formula & symmetry & case & theory & remark & result \\
\hline
monolayer h-BN/PdBi$_{2}$ interface & - & - & ML-r2SCAN+rVV10 & - & unrelaxed W$_{sep}$ 0.27 J/m² \\
orthorhombic ordered GaAs$_{0.8}$P$_{0.2}$ & C222$_{1}$, no. 20 & gallium antisite on the arsenic site ($\mathrm{Ga_{As}}$), in the growth that favours it most & ML-r2SCAN+rVV10 with HSE06 band edges & further charges may be stable & E$_{form}$ (E$_{F}$ at midgap) 1.28 eV \\
trigonal CrV$_{2}$CN$_{2}$ & P3m1, no. 156 & neutral nitrogen vacancy ($\mathrm{Vac_{N}}$), N-rich & ML-DFT (r2SCAN) & - & defect formation enthalpy ΔH$_{f}$ 1.96 eV \\
orthorhombic Ba$_{4}$Mg$_{3}$ZnH$_{12}$F$_{4}$ & Cmcm, no. 63 & - & ML-hybrid DFT (HSE06) & - & predicted E$_{gap}$ 3.93 eV \\
Pd5GeBi & P4/mmm & - & ML-DFT (r2SCAN) & - & plasma energy 4.26 eV \\
Fe$_{3}$Nb/amorphous Al$_{2}$O$_{3}$ & - & - & ML-DFT (r2SCAN) & a learned potential made the glass & rigid work of separation 2.43 J/m² \\
junction between AgTaO$_{3}$ and LaAl$_{0.75}$Sc$_{0.25}$O$_{3}$ (substrate: LaGaO$_{3}$(001)) & - & - & an ML model of a dielectric-dependent hybrid+SOC & this method failed a lab check & electron barrier from AgTaO$_{3}$ into LaAl$_{0.75}$Sc$_{0.25}$O$_{3}$ 2.17 eV \\
NiGeO3 & R-3 & (10-14) surface & ML-r2SCAN+U & - & surface formation energy 1.30 J/m² \\
HgMo2Te4 & R-3m & (10-14) surface & ML-DFT (r2SCAN) & - & E$_{vac}$ − E$_{VBM}$ 4.88 eV \\
monoclinic Rb$_{2}$Ag$_{3}$Cl$_{5}$ & C2/m, no. 12 & - & ML-hybrid DFT (HSE06) & - & predicted E$_{gap}$ 3.35 eV \\
cubic CaMg$_{2}$Te$_{2}$Se$_{4}$ & P-43n, no. 218 & - & ML-hybrid DFT (HSE06) & - & predicted E$_{gap}$ 1.87 eV \\
MoZnF6 & P-31c & (0001) surface & ML-DFT (r2SCAN) & - & surface formation energy 0.50 J/m² \\